Properties predicted by machine learning for known or invented materials (not first-principles results).

## monoclinic Al$_{2}$Ga$_{2}$SbAs$_{3}$ (Cm), neutral aluminum vacancy defect, Al-rich chemical potentials
ML-r2SCAN+rVV10 results
defect formation enthalpy ΔH$_{f}$: 3.4 eV

## triclinic SrCaAlMoO$_{5}$ (P-1)
ML-r2SCAN+U results
bulk modulus B: 144 GPa

## orthorhombic CuMnMoS$_{4}$ (Imma)
ML-HSE06 hybrid DFT results
estimated VBM–CBM gap: 0.0 eV

## In$_{0.4375}$Ga$_{0.5625}$P$_{0.3125}$Sb$_{0.6875}$/GaAs interface, strained to GaAs (001)
ML-HSE06+SOC results
remark: this method failed a lab check
ΔE$_{v}$ (In$_{0.4375}$Ga$_{0.5625}$P$_{0.3125}$Sb$_{0.6875}$ relative to GaAs): 0.9 eV

## orthorhombic Sc$_{4}$AgSe$_{3}$ (Cmmm)
ML-r2SCAN meta-GGA results
bulk modulus B: 81 GPa

## ZnS(110)/TiNi$_{2}$Ga interface
ML-r2SCAN meta-GGA results
interfacial energy γ: 0.5 J m⁻²

## orthorhombic Li$_{4}$VN$_{3}$ (Ibca)
ML-r2SCAN meta-GGA results
electron band mass: 1.5 m_e

## Ta3Sn on c-BN(001)
ML-r2SCAN with HSE06 band edges results
remark: this method failed a lab check
n-type SBH: 3.3 eV

## tetragonal Ga$_{2}$TeS$_{2}$ (I4$_{1}$md), substitutional nitrogen impurity at the sulfur site, in the growth limit that most favours this defect
ML-r2SCAN+rVV10 with HSE06 band edges results
remark: further charges may be stable
energy of defect formation with the Fermi level at the gap centre: 1.6 eV

## monoclinic Y$_{8}$Zr$_{4}$Fe$_{9}$Ag$_{2}$Pt (Pm)
ML-r2SCAN meta-GGA results
shear modulus μ: 33 GPa

## triclinic Ba$_{5}$Sn$_{3}$Hg$_{3}$Te$_{12}$Se$_{6}$ (P-1), at 300 kelvin
ML-r2SCAN+rVV10 results
monoisotopic lattice thermal conductivity: 0.4 W/(m·K)

## monoclinic Ba$_{3}$Co$_{2}$RuO$_{9}$ (Cm)
ML-r2SCAN+U results
ΔE$_{f}$: -2.0 eV atom⁻¹

## ZrC (Fm-3m), (100) surface
ML-r2SCAN meta-GGA results
adsorption energy E$_{ads}$ of N at the r2SCAN level: -0.3 eV

## double-layer CdPSe$_{3}$
ML-r2SCAN+rVV10 results
remark: this method failed a lab check
interlayer separation energy: 0.25 J m⁻²

## monoclinic Ca$_{2}$OSe (C2/c)
ML-r2SCAN meta-GGA results
shear modulus μ: 39 GPa

## Y7HfGa8Pd8 (I4mm)
ML-r2SCAN meta-GGA results
bulk modulus B: 100 GPa